Neural-network predictions for materials that may not exist

Calculations on Pm-3m ZrIr₃(111) deposited on Im-3m Mo(110) with ML-r2SCAN+rVV10 yield a contact potential of 0.12 eV.

With ML-r2SCAN+rVV10, we obtain for C2/m Sr2Ru3O10(10-1) on P6/mmm ZrB2(10-11) a contact potential of 1.28 eV.